These calculated values have been blurred a little, so none is exact.

System: a substitutional C impurity at the Ga site paired with a substitutional C impurity at the Ga site (CGa–CGa) in wurtzite gallium nitride (#186); functional: approximate HSE06 hybrid DFT; pairing energy (C(Ga)^+1 + C(Ga)^+1 + 3 e⁻ -> (C(Ga)-C(Ga))^-1, positive if bound): 2.44 eV.
Modelling diffusion of interstitial Ni in zinc-blende indium phosphide (#216, q=+1, unpaired electrons: 1) with approximate r2SCAN meta-GGA, one finds that the migration barrier in all three dimensions is 0.8 eV.
The approximate r2SCAN meta-GGA number for the grain-boundary segregation free energy ΔG_seg of Ge in the Pd matrix (T = 650 K) is -1.0 eV.
Modelling P for Ge in the film (site 7, with 4 Ti and 2 Ge as neighbours) at a contact of amorphous Ti0.33(Si,Ge)0.67 on Si0.5Ge0.5, sample 1 with approximate HSE06+SOC, one finds that the impurity segregation energy from the bulk is -1.5 eV.
Method: approximate dielectric-dependent hybrid+SOC; property: conduction band offset Ec(La0.5Bi0.5LuO3) − Ec(LaScO3); structure: LaScO3/La0.5Bi0.5LuO3 on LaScO3(001) (remark: this method failed a lab check: barrier for electrons); value: about -1.37 eV.
Q: What is the approximate HSE06 hybrid DFT trap depth Ec − Et (+1/0) for a substitutional Si impurity at the As site paired with an As vacancy (SiAs–VAs) in cubic boron arsenide (remark: Si_As–v_As(+1) can rearrange into a lower defect; Si_As–v_As(0) can rearrange into a lower defect; at or just beyond a band edge in HSE06)? A: 1.83 eV.
Turning to a substitutional Si impurity at the Sb site paired with a substitutional Zn impurity at the Ga site (SiSb–ZnGa) in gallium antimonide-I, the approximate HSE06 hybrid DFT pairing energy (neutral pair from neutral constituents, positive if bound) amounts to about -0.6 eV.
The approximate HSE06 hybrid DFT number for the pairing energy (neutral pair from neutral constituents, positive if bound) of a substitutional Si impurity at the Al site paired with a substitutional Zn impurity at the Al site (SiAl–ZnAl) in α-alumina is about 7.34 eV.
